Surrogate-model predictions

Q: What does surrogate r2SCAN+rVV10 give for GeTe (110) (Fm-3m) covered by VTc (100) (Pm-3m) (remark: this method failed a lab check: work of separation)?
A: The work of separation is 3.17 J/m^2.

Task: estimate the surrogate r2SCAN+rVV10 result for I4/mcm Co2B(101) on C2/m Nb2Se(100).
Answer: work of separation 3.12 J/m^2

Task: estimate the surrogate r2SCAN+rVV10 result for NbAu2 (11-20) (P6/mmm) covered by CuS2 (100) (Pa-3).
Answer: work of separation 2.26 J/m^2

Task: estimate the surrogate r2SCAN+rVV10 result for a film of RuAl (110) on brookite-type TiO2 (001) (remark: this method failed a lab check: a work of adhesion's change between two substrates).
Answer: work of separation 1.52 J/m^2

Q: What does surrogate r2SCAN+rVV10 give for CaZrO3 (010) (Pnma) covered by BaZnF4 (010) (Cmc21)?
A: The work of separation is 0.83 J/m^2.

Task: estimate the surrogate r2SCAN+rVV10 result for Cs (110) (Im-3m) covered by Dy (10-10) (P63/mmc).
Answer: work of separation 0.54 J/m^2

Task: estimate the surrogate r2SCAN+rVV10 result for P63/mcm Zr5Si3(10-10) on P-6m2 NbN(10-11).
Answer: work of separation 3.6 J/m^2

Task: estimate the surrogate r2SCAN+rVV10 result for a film of Al3Sc (111) on Si2N2O (110) (remark: this method failed its lab check).
Answer: work of separation 1.88 J/m^2